Machine-learning estimates, not calculations

We ran surrogate r2SCAN+rVV10 on Fm-3m LaTe(100) on P-3m1 TiTe2(0001) and found that its W_sep is 1.1 J m⁻².
We ran surrogate r2SCAN+rVV10 on Cmcm CaTi2O4(010) on R-3m B6P(01-12) (remark: this method failed a lab check: work of separation) and found that its W_sep is 3.3 J m⁻².
When Pm-3m TbHg(100) on P63/mmc Ti3AlC2(0001) is calculated with surrogate r2SCAN+rVV10, the W_sep is 3.2 J m⁻².
When the tetragonal TiAl3(101)/cubic InAs(110) interface is calculated with surrogate r2SCAN+rVV10 (remark: this method failed a lab check: work of separation), the W_sep is 2 J m⁻².
We ran surrogate r2SCAN+rVV10 on the hexagonal MgB2(0001)/cubic BaS(100) interface (remark: this method failed a lab check: work of separation) and found that its W_sep is 0.8 J m⁻².
When P63/mmc Re(10-10) on I4/mcm BaTe2(100) is calculated with surrogate r2SCAN+rVV10 (remark: this method failed a lab check: work of separation), the W_sep is 2 J m⁻².
When the orthorhombic TiGe2(010)/cubic Pd13Te3(111) interface is calculated with surrogate r2SCAN+rVV10, the W_sep is 3.1 J m⁻².
We ran surrogate r2SCAN+rVV10 on the orthorhombic VB(001)/cubic SrTiO3(110) interface (remark: this method failed a lab check: work of separation) and found that its W_sep is 1.6 J m⁻².
When the cubic Mo3Ga(110)/cubic Co2MnGa(110) interface is calculated with surrogate r2SCAN+rVV10, the W_sep is 4.8 J m⁻².
We ran surrogate r2SCAN+rVV10 on the rhombohedral Ni3S2(10-11)/cubic ZnCr2O4(100) interface (remark: this method failed a lab check: work of separation) and found that its W_sep is 1.3 J m⁻².
We ran surrogate r2SCAN+rVV10 on the tetragonal CuInS2(101)/cubic BeTe(110) interface and found that its W_sep is 0.5 J m⁻².
When the cubic V3Sn(111)/rhombohedral PtTe(0001) interface is calculated with surrogate r2SCAN+rVV10, the W_sep is 2.5 J m⁻².
When the tetragonal IrO2(101)/cubic Ta(100) interface is calculated with surrogate r2SCAN+rVV10, the W_sep is 5.4 J m⁻².
We ran surrogate r2SCAN+rVV10 on the orthorhombic Mo2C(010)/cubic YbIn(110) interface and found that its W_sep is 3.2 J m⁻².
We ran surrogate r2SCAN+rVV10 on the tetragonal V3B2(100)/orthorhombic ZrPtGe(101) interface and found that its W_sep is 4.2 J m⁻².
We ran surrogate r2SCAN+rVV10 on Ag(001) on Si3N4(10−10) (β-silicon nitride structure) (remark: this method failed its lab check) and found that its W_sep is 0.9 J m⁻².
We ran surrogate r2SCAN+rVV10 on the hexagonal Os(0001)/cubic ZrRh3(110) interface and found that its W_sep is 4.7 J m⁻².
We ran surrogate r2SCAN+rVV10 on the interface between Bi(0001) and HfO2(100) (polar orthorhombic hafnia structure) (remark: this method failed a lab check: a work of adhesion's change between two substrates) and found that its W_sep is 0.4 J m⁻².
When the hexagonal VB2(10-12)/tetragonal MgSiAs2(101) interface is calculated with surrogate r2SCAN+rVV10 (remark: this method failed a lab check: work of separation), the W_sep is 2.4 J m⁻².
We ran surrogate r2SCAN+rVV10 on Fm-3m DyH2(111) on P4/mmm FePd(101) and found that its W_sep is 2.3 J m⁻².
When the hexagonal Y5Ge3(10-10)/hexagonal WSe2(0001) interface is calculated with surrogate r2SCAN+rVV10 (remark: this method failed a lab check: work of separation), the W_sep is 1.2 J m⁻².
When the orthorhombic SrCO3(101)/tetragonal ZrO2(001) interface is calculated with surrogate r2SCAN+rVV10, the W_sep is 1 J m⁻².
We ran surrogate r2SCAN+rVV10 on the cubic BeSe(110)/tetragonal PtS(101) interface and found that its W_sep is 0.4 J m⁻².
We ran surrogate r2SCAN+rVV10 on the cubic Pd3Sn(100)/orthorhombic Sc2Te3(001) interface (remark: this method failed a lab check: work of separation) and found that its W_sep is 1.7 J m⁻².
We ran surrogate r2SCAN+rVV10 on the tetragonal Ir3Si(101)/hexagonal Tl(0001) interface and found that its W_sep is 2.2 J m⁻².
We ran surrogate r2SCAN+rVV10 on the hexagonal TaB2(10-11)/rhombohedral NaInSe2(10-14) interface (remark: this method failed a lab check: work of separation) and found that its W_sep is 0.9 J m⁻².
When the monoclinic Ta6S(10-1)/trigonal SiO2(10-10) interface is calculated with surrogate r2SCAN+rVV10 (remark: this method failed a lab check: work of separation), the W_sep is 2.9 J m⁻².
When the tetragonal CdZnTe2(001) [zincblende (100)]/tetragonal Ga2AsP(001) [zincblende (100)] interface is calculated with surrogate r2SCAN+rVV10, the W_sep is 0.7 J m⁻².
When the orthorhombic Mo2C(101)/cubic Rh(111) interface is calculated with surrogate r2SCAN+rVV10, the W_sep is 4.6 J m⁻².
We ran surrogate r2SCAN+rVV10 on the orthorhombic CoGe2(110)/cubic Ag(111) interface and found that its W_sep is 2 J m⁻².
When C2/c Al2Ge2O7(100) on Cc Cu2SiS3(010) is calculated with surrogate r2SCAN+rVV10, the W_sep is 1 J m⁻².
When the interface between RuAl(110) and KBr(110) (rock salt structure) is calculated with surrogate r2SCAN+rVV10 (remark: this method failed a lab check: a work of adhesion's change between two substrates), the W_sep is 0.5 J m⁻².